Estimates, from a fitted model

# ML-estimated surface electron affinity [eV]; ML-estimated bulk modulus [GPa]; ML-estimated band gap energy [eV]; ML-estimated melting temperature T_m [K]; ML-estimated heat of formation [eV per atom]
CoI₃ = 4.43, 14.0, 1.85, 564, -0.26
Ni₂Se₅Sn₃ = 4.31, 57, 0.46, 965, -0.39
Zn₃P₁.₈As₀.₂ = 3.62, 73, 1.31, 1401, -0.36
DyNbRu₃O₁₀ = 4.64, 220, 0.42, 1718, -2.0
Cd3Te2Cl2 [I213] = 3.69, 29.9, 2.66, 886, -0.8
Mo0.8Sn0.2Se2 = 4.37, 48.2, 1.03, 1366, -0.64
ZnH₄Si₄Ag₄N₆ [No. 19] = 2.93, 76, 3.23, 1025, -0.47
Cs2ZnSn3PdS10 = 3.69, 23.7, 2.16, 1012, -0.78
FeI₃ (iron(III) iodide) = 4.25, 12.8, 2.65, 619, -0.30
Zn₁.₆₃Sn₀.₃₇N₂ = 3.95, 150, 1.54, 1499, -0.08
CdTeH₁₀C₃O₂ = 2.50, 12.2, 3.21, 419, -0.34
LuBr₃ (lutetium bromide) [No. 12] = 2.87, 17.5, 5.25, 1193, -2.1
K₂Ga₄Hg₁₀Te₁₆S = 4.24, 29.1, 1.00, 864, -0.37
NdAl₂AsP₂ = 4.19, 80, 1.06, 1713, -1.0
InH₅CN₂O₃ = 2.53, 24.5, 4.54, 628, -0.9
AgC₃Cl₄ = 3.31, 13.9, 3.80, 471, -0.16
Eu₄Se₁₀P₃ = 3.47, 37.6, 1.88, 1211, -1.3
SbP (antimony phosphide) = 4.22, 42.0, 0.82, 916, -0.04
Y₄Hg₂TeSe₇ = 4.24, 55, 1.27, 1557, -1.5
Cu2C3N4H4OSCl = 3.22, 21.1, 2.96, 558, -0.15
CaWS₃ = 3.97, 63, 1.08, 1498, -1.4
GeCH₆NBr₃ = 3.25, 10.8, 2.85, 422, -0.43
Ca₂O₃ = 0.69, 106, 4.77, 1865, -2.7
AuK = 2.02, 20.3, 1.78, 895, -0.26